Estimated by a model fitted to DFT

polar orthorhombic HfO2 (Pca21), As–Re complex (AsO–ReHf) by ML-predicted hybrid DFT (HSE06) -> binding energy (positive if they attract) (As_O(+5) + Re_Hf(+3) → As_O–Re_Hf(+8)) -1.74 eV
3C-SiC, diffusion of the Cu_Si-V_Si complex, q=+1 by ML-hybrid DFT (HSE06) -> migration barrier 4.13 eV